Learned estimates of DFT results (not first-principles results):

| crystal | symmetry | theory | remark | result |
|---|---|---|---|---|
| Ra6Au2N | P21/c | ML-r²SCAN | - | DOS at the Fermi level 0.73 per eV per atom |
| SrSn(VO4)2 | P21 | ML-r²SCAN | - | predicted logarithmic volume derivative of the minimum direct bandgap -1.33 eV |
| Ru2Pd4Ge3As | P4mm | ML-r²SCAN | - | energy of cohesion 4.68 eV per atom |
| C12H10Br2 | P-421c | ML-r²SCAN+rVV10 | - | electron mass parallel to the c-axis 2.33 m₀ |
| amorphous Si87Y13 oxide | - | ML-r²SCAN+rVV10 | a learned potential made the glass | bond length (mean) 1.732 Å |
| LiLa4CuNi2 | P-3m1 | ML-r²SCAN | - | interband imaginary permittivity ε″ at 5 eV 5.12 |
| TlSbH2Cl8 | P-1 | ML-r²SCAN + spin-orbit coupling | - | valence-band spin-splitting energy 0.00 meV |
| Mo3SiN | P4/mbm | ML-GGA-PBEsol | - | magnitude of the spin polarization at the Fermi level 4.9 % |